Crystal & Space group & Case & Method & Remark & Result \\
\hline
glassy Te0.59Se0.24Sb0.17 & - & - & ML-r²SCAN+D3 & a learned potential made the glass & formation energy 0.02 eV/atom \\
Ba2Sm2(B2O5)(BO3)2 & C2/c & Ba vacancy & ML-DD-RSH-CAM & further charges may be stable; 4f levels left out & ε(1-/0) − E_v 1.93 eV \\